{"compound": "hexagonal ZnCrNi2Mo3O11", "space_group": "No. 186", "method": "ML-r²SCAN+U and HSE06", "εs": 12.1}
{"compound": "Bi2SiO5", "space_group": "C2/c", "method": "ML-r²SCAN+U, with HSE06's ε∞", "εs": 34.7}
{"compound": "MgGa2SiAs4", "space_group": "I-42m", "method": "ML-r²SCANh", "εs": 11.8}
{"compound": "cubic ordered Mg0.75Cd0.25S", "space_group": "No. 215", "method": "ML-r²SCAN and r²SCAN+rVV10", "εs": 6.8}
{"compound": "monoclinic C5H4N2O5Sr", "space_group": "No. 14", "method": "ML-r²SCANh", "εs": 5.58}
{"compound": "hexagonal yttrium magnesium nitride Y2Mg3N4", "space_group": "No. 194", "method": "ML-r²SCAN, with HSE06's ε∞", "εs": 21.3}
{"compound": "monoclinic scandium thallium silver sulfide ScTl2AgS5", "space_group": "No. 8", "method": "ML-r2SCAN", "εs": 27.7}
{"compound": "hexagonal lithium thallium chromium oxide LiTlCrO4", "space_group": "No. 173", "method": "ML-r2SCAN", "εs": 11.8}
{"compound": "monoclinic Cu2SiTe3", "space_group": "No. 9", "method": "ML-r²SCAN and r²SCAN+rVV10", "εs": 15.3}
{"compound": "trigonal SrSn(AsO4)2", "space_group": "No. 147", "method": "ML-r2SCAN", "εs": 13.4}
{"compound": "trigonal potassium bismuth cadmium chloride KBiCdCl6", "space_group": "No. 163", "method": "ML-r²SCAN and r²SCAN+rVV10", "εs": 7.2}
{"compound": "Mg2V2O7", "space_group": "P-1", "method": "ML-r2SCAN", "εs": 12.7}
{"compound": "tetragonal strontium orthosilicate", "space_group": "No. 139", "method": "ML-r²SCAN0", "εs": 13.0}
{"compound": "monoclinic Cs2Tm3Zn3AgTe9", "space_group": "No. 6", "method": "ML-r²SCAN+rVV10 and HSE06", "εs": 12.0}
{"compound": "CsZnF3", "space_group": "R-3m", "method": "ML-r²SCAN+U and HSE06", "εs": 7.7}
{"compound": "rhombohedral HoBO3", "space_group": "No. 167", "method": "ML-HSE06", "εs": 11.7}